(100) CsCl-type rubidium chloride surface, from the bulk band edges; ML-HSE06; ionisation energy 6.85 eV
(210) Ca2ZrO4 surface (Pbam), from the bulk band edges; ML-r2SCAN; ionisation energy 5.29 eV